# Output of a DFT surrogate for materials that may not exist

amorphous Si12Sb22S66 by an ML model of a learned potential => density ρ 2.97 g/cm³
LuPO4 (I41/amd), (101) surface, from the bulk band edges by ML-HSE06 => VBM depth below vacuum 6.65 eV
Br6 Mg1 U1 (2-1-16) surface (P-31c, no. 163) by ML-r²SCAN+rVV10 => specific surface energy 0.22 J/m2
Ta3Sn on GaN(10-10) by ML-r2SCAN => γ_int 1.12 J/m2
amorphous Si-Ge-B-O (cation ratio Si:Ge:B = 57:23:20) by ML-r²SCAN+rVV10 (remark: a learned potential made the glass) => energy of formation -2.59 eV atom⁻¹
Cu1 O1 Sc2 Ta2 (P4/mmm, no. 123) by ML-r2SCAN => formation energy from the elements -0.97 eV atom⁻¹
CaNi8Bi5As (P3m1), (11-20) surface by ML-r2SCAN => work function φ 4.15 eV
single-layer platinum ditelluride in contact with zinc(0001) by ML-r²SCAN+rVV10 with HSE06 band edges (remark: this method failed a lab check) => Schottky barrier to the conduction band 0.60 eV